Estimated by a model fitted to DFT

At the ML-predicted r2SCAN+rVV10 level, a Cu(100)/TiAl3(001) stack shows a work per unit area to separate the interface into two free surfaces of 3.35 J/m².

According to ML-predicted r2SCAN+rVV10, a PdTe2(0001)/Zr(0001) stack has a work per unit area to separate the interface into two free surfaces of 2.76 J/m².

At the ML-predicted r2SCAN+rVV10 level, a Zr2Ni(110)/VIr3(110) stack shows a work per unit area to separate the interface into two free surfaces of 5.62 J/m².

At the ML-predicted r2SCAN+rVV10 level, a PdAs2(100)/GaP(100) stack (remark: this method failed a lab check: work of separation) shows a work per unit area to separate the interface into two free surfaces of 1.45 J/m².